Machine-learning estimates, not calculations

ML-predicted DFT-HSE06 gives Pd on C's site next to interstitial K in 3C-SiC (space group F-43m) (remark: shallow levels aren't counted) a trap level E_t − E_v (+2/+1) of 0.65 eV. ML-DFT-HSE06 gives Sn on Hf's site next to interstitial H in monoclinic HfO2 (space group P21/c) an E_bind (> 0 is attractive) for neutral defects of 1.13 eV. ML-DFT-HSE06 predicts that the Te-Mn pair (Te_O–Mn_i) in corundum (alumina) has an E_bind (> 0 is attractive) for Te_O^{+1} + Mn_i^{+2} → (Te_O–Mn_i)^{+3} of 0.49 eV. ML-estimated DFT-HSE06 gives the C-Si pair (C_As–Si_As) in cubic aluminum arsenide an E_bind (> 0 is attractive) for C_As^{-1} + Si_As^{-1} → (C_As–Si_As)^{-2} of -0.36 eV. estimated DFT-HSE06 predicts that Si on Ga's site next to interstitial Ni in wurtzite GaN (space group P63mc) (remark: shallow levels aren't counted) has a trap level E_t − E_v (+2/+1) of 1.23 eV. estimated DFT-r2SCAN gives diffusion of the Ga_C-v_C complex in diamond-cubic carbon (charge state -1) a migration barrier of 9.01 eV. ML-predicted DFT-HSE06 predicts that the Hf-Nb pair (Hf_Ga–Nb_Ga) in zinc-blende gallium arsenide (space group F-43m) has an E_bind (> 0 is attractive) for Hf_Ga^{+1} + Nb_Ga^{+1} → (Hf_Ga–Nb_Ga)^{+2} of -0.18 eV. ML-estimated DFT-HSE06 gives the N-Sn pair (N_O–Sn_Ga) in beta-gallium oxide an E_bind (> 0 is attractive) for Fermi level at the host's own trapped hole's level of -2.04 eV.